Estimates, from a fitted model

Columns: ML-estimated bulk modulus [GPa]; ML-estimated thermal conductivity [W/(m K)]; ML-estimated formation enthalpy [eV/atom]; ML-estimated Young's modulus [gigapascals]; ML-estimated Debye temperature Θ_D [K]
Ca1.03Mn0.84Mg0.1127Cu0.0023Fe0.015C2O6: 98 3.9 -2.2 102 510
Li2SiAsO5: 81 4.7 -2.4 129 590
TeBr2 (tellurium dibromide): 13.2 1.0 -0.32 19.0 130
HoSrCo2O5: 131 2.7 -2.4 173 390
Rb2ZrBr6: 13.1 0.58 -1.9 18.1 140
Mg0.4Pd0.6: 119 100 -0.62 118 300
K2SBr6: 16.4 0.71 -0.9 19.8 150
FeTi(OH)6: 68 1.9 -1.6 82 500
Ga2Pd: 112 54 -0.51 74 250
MgN4 (P4_12_12): 44.3 5.0 0.04 68 470
Ge0.99Si0.01F2: 17.1 1.5 -2.2 23.8 210
Ba3La2P4O16: 84 2.2 -3.3 105 410
SmCuC2: 125 14 -0.25 172 430
GdCoO3: 177 5.6 -2.6 236 460
ZnIn2O4 (zinc indate) (Fd-3m): 166 11 -1.9 171 430
Zr4Pd3 (C2/m): 130 10 -0.62 111 240